Machine-learning estimates, not calculations

According to ML-predicted r²SCAN+rVV10, an YGa2 (10-11)/AgBr (110) stack (remark: this method failed a lab check: work of separation) has an interfacial work of separation of 1.42 J/m².

According to ML-predicted r²SCAN+rVV10, Fm-3m K2PdCl6(110) on F-43m GaP(110) has an interfacial work of separation of 0.67 J/m².

According to ML-predicted r²SCAN+rVV10, an AlB2 (10-11)/SmRh (111) stack has an interfacial work of separation of 3.36 J/m².

According to ML-predicted r²SCAN+rVV10, a PdCu3 (100)/BaSnO3 (100) stack (remark: this method failed a lab check: work of separation) has an interfacial work of separation of 1.9 J/m².